Values estimated by a neural network for materials that may not exist (not simulated directly).

[ML-r2SCAN meta-GGA] ScRu4CuIn2 (P4/mmm, no. 123): elastic constant (C13) = 149 GPa
[ML-r2SCAN meta-GGA] Zr5CuGa4 (P4/mmm): elastic constant (C13) = 100 GPa
[ML-r2SCAN meta-GGA] SrTeF6 (R-3, no. 148): elastic constant (C13) = 7 GPa
[ML-r2SCAN meta-GGA] Hf3GaN (Cmcm, no. 63): elastic constant (C13) = 105 GPa
[ML-r2SCAN meta-GGA] NbSb (Cmcm, no. 63): elastic constant (C13) = 92 GPa
[ML-r2SCAN meta-GGA] OFe2Al2B (P2/m, no. 10): elastic constant (C13) = 80 GPa
[ML-r2SCAN meta-GGA] SrPtSb3 (I4mm, no. 107): elastic constant (C13) = 53 GPa
[ML-r2SCAN meta-GGA] SmSc7B8N8 (P2/m, no. 10): elastic constant (C13) = 93 GPa
[ML-r2SCAN meta-GGA] LiNb2Rh2NO11 (P-1, no. 2): elastic constant (C13) = 69 GPa
[ML-r2SCAN meta-GGA] PtCdZn2 (P4/mmm): elastic constant (C13) = 111 GPa
[ML-r2SCAN meta-GGA] Sc3TiN4 (Cmmm, no. 65): elastic constant (C13) = 113 GPa
[ML-r2SCAN meta-GGA] Mg2Ag8Zn (Imm2, no. 44): elastic constant (C13) = 65 GPa
[ML-r2SCAN meta-GGA] Bi4Te3(InTe3)2 (P2_1/c, no. 14): elastic constant (C13) = 18 GPa
[ML-r2SCAN meta-GGA] CaY6Mg5 (Cmmm, no. 65): elastic constant (C13) = 34 GPa
[ML-r2SCAN meta-GGA] SrMg7Zn5 (Imm2, no. 44): elastic constant (C13) = 23 GPa
[ML-r2SCAN+rVV10] SrB2Sb2 (Pnma, no. 62): elastic constant (C13) = 21 GPa
[ML-r2SCAN+rVV10] CaMgCrAs2Se8 (R3): elastic constant (C13) = 25 GPa
[ML-r2SCAN+rVV10] Cu2BeSiTe4 (Pmn2_1, no. 31): elastic constant (C13) = 36 GPa
[ML-r2SCAN meta-GGA] Au3Cd4 (I4/mmm): elastic constant (C13) = 86 GPa
[ML-r2SCAN meta-GGA] Ca3La9Co3AgW3 (P31m): elastic constant (C13) = 22 GPa
[ML-r2SCAN meta-GGA] HfCoSn (Imm2): elastic constant (C13) = 90 GPa
[ML-r2SCAN meta-GGA] Bi4O3(LuO3)2 (P21/c): elastic constant (C13) = 52 GPa
[ML-r2SCAN meta-GGA] ThTc2Al10 (Cmcm, no. 63): elastic constant (C13) = 70 GPa
[ML-r2SCAN+rVV10] SrPt (P6_3/mmc, no. 194): elastic constant (C13) = 35 GPa